Estimates, from a fitted model

ML-estimated electron affinity χ [electronvolts]:
CdP₃Br₂Cl₉: 3.6
Ge3O4: 3.2
ScBr₂.₄F₀.₆: 3.8
CH₆NPtF₃: 3.4
GeH₆CNCl₃: 2.9
AuScS: 4.0
CuCs [Pm3̄m, No. 221]: 1.8
SrBaGaGeN: 2.0
InSeS₂N₂Cl₅: 3.9
AlAs₀.₈N₀.₂: 4.1
CuH₃C₂SN₃Cl₂: 3.9
Tb₂Se₃: 4.4
Hg₃Sn₂Rb₂Te₈: 4.0
EuTl2SnS4: 3.9
Tl₂BaGeSe₄: 3.9
AuK: 2.0
CH₆NSiBr₃: 2.4